Task: estimate the ML-r²SCAN result for a Co2Si contact to Si(001), with Cl segregated at the interface.
Answer: interfacial energy per unit area (γ_int) 0.7 J/m²

Task: estimate the ML-r²SCAN result for a Ru contact to 3C-SiC(110).
Answer: interfacial energy per unit area (γ_int) 2.3 J/m²

Task: estimate the ML-r²SCAN result for LaSi on diamond(001).
Answer: interfacial energy per unit area (γ_int) 3.6 J/m²

Q: What does ML-r²SCAN give for a Nb3Ga2 contact to GaN(000-1)?
A: The interfacial energy per unit area (γ_int) is 1.7 J/m².

Q: What does ML-r²SCAN give for a NiAs contact to AlN(10-10)?
A: The interfacial energy per unit area (γ_int) is 2.1 J/m².

Task: estimate the ML-r²SCAN result for a Nb3Ga contact to BAs(110).
Answer: interfacial energy per unit area (γ_int) 0.8 J/m²

Q: What does ML-r²SCAN give for a NbAl3 contact to SiGe(110)?
A: The interfacial energy per unit area (γ_int) is 1.3 J/m².

Q: What does ML-r²SCAN give for a PtAl2 contact to GaAs(001)?
A: The interfacial energy per unit area (γ_int) is 1.0 J/m².